Learned estimates of DFT results for possibly hypothetical materials (not first-principles results):

## amorphous Zr66Ta34 oxide
ML-r2SCAN results
remark: a learned potential made the glass
total dielectric constant (electronic + ionic): 22.4

## SiNiPdPt3Rh2 (Pm)
ML-r2SCAN results
plasma energy ħω_p: 4.00 eV

## a-In2O3–GeO2–SnO2 (27.4 mol% In2O3, 38.2 mol% GeO2, 34.4 mol% SnO2)
ML-r2SCAN results
remark: a learned potential made the glass
total dielectric constant (electronic + ionic): 13.5

## Hf3PbB5 (P-6m2, #187), (10-10) surface plane
ML-PBEsol results
work function φ: 3.93 eV

## CaLaCrVO6 (Pc, #7)
ML-r²SCAN+U results
remark: without LO-TO splitting
ω_max(Γ): 759 cm⁻¹

## BaCaSi (Pnma, #62)
ML-r2SCAN results
static dielectric constant κ: 30.4

## LiCoO3 (R-3, #148), (0001) surface plane, from the bulk band edges
ML-r²SCAN+U results
ionization potential: 6.63 eV

## Al0.3125Ga0.6875As0.125P0.875/Al0.1875Ga0.8125P heterostructure, strained to GaP (001)
ML-HSE06 with spin–orbit coupling results
remark: this method failed a lab check
ΔEc (Al0.1875Ga0.8125P relative to Al0.3125Ga0.6875As0.125P0.875): 0.09 eV

## La4N2Se3 (C2/c, #15), As on the Se site
ML-HSE06 results
remark: further charges may be stable
transition level ε(0/-1) measured from the VBM: 0.96 eV

## MnLa2Al3 (R-3m, #166), (01-15) surface plane
ML-r2SCAN results
work function φ: 3.21 eV

## Na5WSbSe2S6 (Pm, #6)
ML-r²SCAN+rVV10 results
bulk elastic modulus: 20.0 GPa

## ThCuIn (P-62m, #189)
ML-r2SCAN results
estimated band-gap energy: 0.00 eV

## Pb2GdBi3O8 (Pn-3m, #224)
ML-r2SCAN results
hole effective mass: 1.69 mₑ

## La2ScIn3 (R3, #146)
ML-r2SCAN results
plasma energy ħω_p: 2.12 eV

## TlCu2NaSe4 (I-4, #82)
ML-QSGW results
estimated band-gap energy: 0.22 eV

## Sn9Ge2Te3S6O36 (P212121, #19)
ML-HSE06 results
estimated band-gap energy: 4.26 eV

## Sn6SiO8 (P63mc)
ML-HSE06, on the structure from r²SCAN results
electronic contribution to the relative permittivity at the HSE06 level: 4.86

## a-Sc2O3–La2O3–SiO2 (31 mol% Sc2O3, 24 mol% La2O3, 45 mol% SiO2)
ML-r2SCAN results
remark: a learned potential made the glass
estimated band gap including tail states: 4.31 eV

## bcc elemental tantalum, Zr at infinite dilution
ML-r2SCAN results
solution enthalpy referenced to the pure solute element: 0.67 eV

## Ca6Co(CN2)2N3 (P21212, #18)
ML-r²SCAN and PBEsol+U results
static dielectric constant κ: 14.5

## Gd2Cr4WN8 (C2/m), (001) surface
ML-LDA results
surface formation energy: 2.03 J/m^2

## a-Si19Sb10Se71 (at.%)
ML-r²SCAN+D3 results
remark: a learned potential made the glass
per-atom formation energy: -0.27 eV atom⁻¹

## Ba8SrAu5 (C2/m, #12)
ML-r2SCAN results
plasma energy ħω_p: 1.76 eV

## MoVCoSe2 (R3, #146)
ML-r²SCAN+rVV10 results
estimated band-gap energy: 0.00 eV

## MnZrAl3 (P-4c2, #116), (112) surface plane
ML-r2SCAN results
surface formation energy: 1.61 J/m^2

## Fm-3m ZrO2 (111) with a Pnma HfSi (001) overlayer, coincidence cell 2
ML-r²SCAN+rVV10 with HSE06 band edges results
remark: this method failed a lab check
electron barrier height: 0.97 eV

## stack with a mixed oxide of molybdenum (75%) and magnesium (25%) between amorphous SiO2 and amorphous HfO2
ML-r2SCAN results
remark: a learned potential made the glass; this method failed a lab check; the HfO2 is largely crystalline
Vth change: -0.246 V

## Ta2Al8Fe5Ru5 (P-4m2, #115)
ML-r2SCAN results
estimated band-gap energy: 0.00 eV

## AgIn3P2Se2 (P-4m2, #115), neutral vacant Ag site, Ag-rich chemical potentials
ML-r²SCAN+rVV10 results
defect formation energy: 0.56 eV

## AlN (10-10) with an AuGa overlayer
ML-r²SCAN with HSE06 band edges results
remark: this method failed a lab check
electron barrier height: 2.68 eV

## diamond (111) with a Mo2B overlayer
ML-r²SCAN with HSE06 band edges results
remark: this method failed a lab check
electron barrier height: 4.17 eV